# Surrogate-model predictions for materials that may not exist (not calculations)

When Fm-3m RbF(100) on R-3m Bi2Te3(0001) is calculated with ML-r²SCAN+rVV10 with HSE06 band edges, the valence band offset ΔEv (positive if lower in Bi2Te3) is -2.36 eV.
When Y and Gd on each other's sites in Gd13Y2 (P-1) (charge: 0) is calculated with ML-DFT-r2SCAN, the site-exchange energy for two neighboring atoms is -0.09 eV.